# Approximate values from a learned model for materials that may not exist

## TlYS2 in R-3m, rhombohedral
ML-r2SCAN and r2SCAN+rVV10 results
clamped-ion dielectric permittivity ε(∞): 6.6

## YAc3Mg4O10 in P1, triclinic
ML-DFT (r2SCAN) results
clamped-ion dielectric permittivity ε(∞): 4.0